ML-r2SCAN with HSE06 band edges predicts that the AlGaN$_2$(0001)–Hf$_3$Ge$_2$ interface (remark: this method failed a lab check) has an E$_c$ − E$_F$ at the interface of 0.89 eV. ML-r2SCAN with HSE06 band edges predicts that the gallium arsenide (110)–NbNi$_3$ interface (remark: this method failed a lab check) has an E$_c$ − E$_F$ at the interface of 0.55 eV. ML-r2SCAN with HSE06 band edges gives the aluminum nitride (10$\bar{1}$0)–PtSn interface (remark: this method failed a lab check) an E$_c$ − E$_F$ at the interface of 3.15 eV. ML-r2SCAN with HSE06 band edges predicts that the AlGaN$_2$(10$\bar{1}$0)–calcium monosilicide interface (remark: this method failed a lab check) has an E$_c$ − E$_F$ at the interface of 1.55 eV. ML-r2SCAN with HSE06 band edges gives NbRh on 6H-SiC(000-1) (remark: this method failed a lab check) an E$_c$ − E$_F$ at the interface of 1.04 eV. ML-r2SCAN with HSE06 band edges predicts that YIr2 on AlGaN2(0001) (remark: this method failed a lab check) has an E$_c$ − E$_F$ at the interface of 1.55 eV. ML-r2SCAN with HSE06 band edges gives the c-BN(001)–ScCu$_2$Ga interface (remark: this method failed a lab check) an E$_c$ − E$_F$ at the interface of 3.11 eV. ML-r2SCAN with HSE06 band edges predicts that the InGaAs$_2$(001)–scandium diboride interface (remark: this method failed a lab check) has an E$_c$ − E$_F$ at the interface of -0.17 eV.